{"compound": "interface of Zn0.375Mg0.625Se0.375Te0.625 with Zn0.375Cd0.5Mg0.125Se on CdSe(110)", "method": "ML-HSE06 + SOC", "remark": "this method failed a lab check", "CBM of Zn0.375Cd0.5Mg0.125Se relative to Zn0.375Mg0.625Se0.375Te0.625 [eV]": -1.01}
{"compound": "PtTe2/AlGaN2(0001) stack", "method": "ML-DFT (r2SCAN)", "interface energy E_int [J/m2]": 1.43}
{"compound": "a-Ge30Sb21Se33Te16", "method": "ML-r2SCAN+D3", "remark": "a learned potential made the glass", "energy of formation (E_form) [eV atom⁻¹]": -0.05}
{"compound": "CN2Ti4", "space_group": "Cmcm, no. 63", "method": "ML-DFT (r2SCAN)", "shear modulus of elasticity [GPa]": 150}
{"compound": "Cu3Al(100)/PbF2(111) interface, lattice match 3", "method": "ML-r2SCAN+rVV10 with HSE06 band edges", "remark": "this method failed a lab check", "electron barrier height [eV]": 1.86}
{"compound": "monolayer PtTe2 supported on Pd(111)", "method": "ML-r2SCAN+rVV10", "rigid work of separation [J/m2]": 1.93}
{"compound": "Ag5La6Pd (2 0 1) surface", "space_group": "Cmmm, no. 65", "method": "ML-RPBE", "DFT (RPBE) adsorption energy for H* [eV]": -0.54}
{"compound": "Au2SnTa", "space_group": "Fm-3m, no. 225", "system": "neutral point defect V_{Au}, at the Au-rich extreme", "method": "ML-DFT (r2SCAN)", "formation enthalpy [eV]": -0.13}
{"compound": "O10SiSn3Ti2", "space_group": "P-1, no. 2", "system": "temperature: 300", "method": "ML-r2SCAN+rVV10", "κL (avg., isotopically pure, 300 K, r2SCAN-BTE) [W/m-K]": 2.45}
{"compound": "interface between Ni3Pb and a-ZrO2, with 2 interfacial O atoms per nm²", "method": "ML-DFT (r2SCAN)", "remark": "a learned potential made the glass", "unrelaxed work of adhesion [J/m2]": 1.39}
{"compound": "Sr10GaSi5", "space_group": "R-3m", "system": "(10-10) surface", "method": "ML-DFT (r2SCAN)", "vacuum work function [eV]": 2.65}
{"compound": "interface between crystalline Ni3Ir and a-HfO2", "method": "ML-DFT (r2SCAN)", "remark": "a learned potential made the glass; this method failed a lab check", "effective metal work function [eV]": 4.76}
{"compound": "Be3Bi4Sn2", "space_group": "P-3m1", "method": "ML-DFT (r2SCAN)", "bulk elastic modulus [GPa]": 44.6}
{"compound": "MoPtTiZr", "space_group": "F-43m, no. 216", "system": "neutral point defect V_{Pt}, at the Pt-rich extreme", "method": "ML-DFT (r2SCAN)", "formation enthalpy [eV]": 4.10}
{"compound": "NiRh3Sc4", "space_group": "P4/mmm, no. 123", "method": "ML-DFT (r2SCAN)", "bulk elastic modulus [GPa]": 141}
{"compound": "InLaNiO6Ru", "space_group": "Pc, no. 7", "method": "ML-r2SCAN+U", "bulk elastic modulus [GPa]": 176}
{"compound": "GeRh3 (1 1 0) surface", "space_group": "I4/mcm, no. 140", "method": "ML-DFT (r2SCAN)", "vacuum work function [eV]": 4.64}
{"compound": "Cd5O6Sr", "space_group": "C2/m, no. 12", "system": "Cd and Sr on each other's sites, charge: 0", "method": "ML-DFT (r2SCAN)", "formation energy of a pair of neighbouring anti-site defects [eV]": -0.07}
{"compound": "a-La0.49Si0.42Ti0.09O0.877N0.585", "method": "ML-DFT (r2SCAN)", "remark": "a learned potential made the glass", "predicted band gap including tail states [eV]": 2.66}
{"compound": "Ag", "space_group": "Fm-3m", "system": "dilute Sn solute", "method": "ML-DFT (r2SCAN)", "enthalpy of solution from the pure element [eV]": 0.04}
{"compound": "H3LiSn3W6Y", "space_group": "P2_1/m, no. 11", "method": "ML-DFT-PBEsol", "predicted electronic band gap [eV]": 0.00}
{"compound": "amorphous 62.5SiO2-25Y2O3-12.5TiO2 (mol%)", "method": "an ML model of a learned potential", "density [g/cm^3]": 3.61}
{"compound": "Br9Rb3Sc2 (11-20) surface", "space_group": "R-3c, no. 167", "system": "from the bulk band edges", "method": "ML-r2SCAN+rVV10", "ionization potential [eV]": 6.21}
{"compound": "C26H40FeN2O2", "space_group": "P-1, no. 2", "method": "ML-r2SCAN and r2SCAN+rVV10", "static relative permittivity": 3.81}
{"compound": "CsTl4F5", "space_group": "C2/m", "method": "ML-DFT (r2SCAN)", "hole mass [m₀]": 1.58}
{"compound": "amorphous 73Ta2O5-27P2O5 (mol%)", "method": "ML-r2SCAN+rVV10", "remark": "a learned potential made the glass", "Young's modulus [GPa]": 78}
{"compound": "BrCl19In2LuV6", "space_group": "P-1, no. 2", "method": "ML-r2SCAN+rVV10", "remark": "without LO-TO splitting", "highest Γ-point phonon frequency [cm^-1]": 326}
{"compound": "Au2(Se2O5)(SeO3)2", "space_group": "C2/c", "system": "interstitial H", "method": "ML-r2SCAN with HSE06 band edges", "remark": "further charges may be stable", "transition level ε(+/0) measured from the VBM [eV]": 2.14}
{"compound": "Al2O5Sn", "space_group": "P2/m, no. 10", "system": "at T = 300 K", "method": "ML-DFT (r2SCAN)", "phonon thermal conductivity of the isotopically pure crystal [W/m-K]": 16.3}
{"compound": "O3Sc2", "space_group": "Ia-3, no. 206", "system": "point defect H_{i}, at the chemical potential limit most favorable to the defect", "method": "ML-r2SCAN with HSE06 band edges", "remark": "further charges may be stable", "midgap formation energy [eV]": 1.04}
{"compound": "CaGeLa", "space_group": "Pnma, no. 62", "method": "ML-DFT (r2SCAN)", "predicted electronic band gap [eV]": 0.00}
{"compound": "Ba3O9SrV2", "space_group": "C222_1, no. 20", "method": "ML-DFT (r2SCAN)", "electronic dielectric constant": 3.87}